Learned estimates of DFT results for known or invented materials (not first-principles results):

Calculations on ZnVAs2O7 (space group P21/c) with ML-r²SCAN+U yield a formation energy per atom of -1.7 eV/atom.

With ML-r²SCAN+rVV10, we obtain for trigonal Cu₂Ge₂Te₃ (space group #145) a formation energy per atom of 0.0 eV/atom.

Calculations on CsNaMg(BH4)4 (space group Aea2) with ML-r2SCAN meta-GGA yield a formation energy per atom of -0.3 eV/atom.

With ML-r2SCAN meta-GGA, we obtain for orthorhombic LaAgSn₂Pt₆ (space group #71) a formation energy per atom of -0.6 eV/atom.